Estimated by a model fitted to DFT

TiH2 (112)/Y2O3 (110) by surrogate r2SCAN+rVV10 (remark: this method failed a lab check: work of separation) => interfacial work of separation 1.62 J m⁻²
ZnO (10-10)/NaNO3 (10-14) by surrogate r2SCAN+rVV10 => interfacial work of separation 0.81 J m⁻²
Bi2Sn2O7 (110)/CsBr (110) by surrogate r2SCAN+rVV10 => interfacial work of separation 0.36 J m⁻²
Cmcm HfTe5(010) on P63mc CdS(0001)B by surrogate r2SCAN+rVV10 (remark: this method failed a lab check: work of separation) => interfacial work of separation 0.32 J m⁻²
WB2 (0001)/Ta3B2 (111) by surrogate r2SCAN+rVV10 => interfacial work of separation 5.66 J m⁻²
Y2C (0001)/Hf2N2S (01-11) by surrogate r2SCAN+rVV10 (remark: this method failed a lab check: work of separation) => interfacial work of separation 1.95 J m⁻²
Bi(0001) on CaMoO4(112) (scheelite structure) by surrogate r2SCAN+rVV10 (remark: this method failed a lab check: a work of adhesion's change between two substrates) => interfacial work of separation 0.32 J m⁻²
Mo2N (001)/Na (100) by surrogate r2SCAN+rVV10 => interfacial work of separation 1.08 J m⁻²
OsSb2 (101)/CdTe (100) by surrogate r2SCAN+rVV10 => interfacial work of separation 0.86 J m⁻²
HoHg (111)/Cu (110) by surrogate r2SCAN+rVV10 => interfacial work of separation 2.81 J m⁻²
RbGeI3 (110)/TiNiSn (110) by surrogate r2SCAN+rVV10 => interfacial work of separation 1.37 J m⁻²
Al (111)/K2SnCl6 (110) by surrogate r2SCAN+rVV10 (remark: this method failed a lab check: work of separation) => interfacial work of separation 0.58 J m⁻²